Neural-network predictions for real and hypothetical materials.

MgCrNi6 (P4/mmm, #123) by ML-r²SCAN -> spin polarisation of current -3 %
Sr3Fe4Ru8C12 (R-3m, #166) by ML-r²SCAN -> reflectance (633 nm) 48 %
TiRuNiSn (F-43m, #216) by ML-r²SCAN -> reflectance (dip in reflectance) 46 %
YBr2F (P6_3/mmc, #194) by ML-r²SCAN+rVV10 -> distance to the next valence band 0.05 eV
Ca3Eu10Bi13 (Fd-3m, #227) by ML-r²SCAN+rVV10 -> hydrostatic bulk modulus 37 GPa
MgTaF6 (C2/m, #12) by ML-HSE06 -> birefringence 0.00
LiSr3Al (Cmcm, #63) by ML-r²SCAN -> permittivity at 633 nm (ε1) -6
KLaO2(0001) (R-3m)/Bi2Te3(0001) (R-3m) by ML-r²SCAN+rVV10 -> shortest distance across 3.6 Å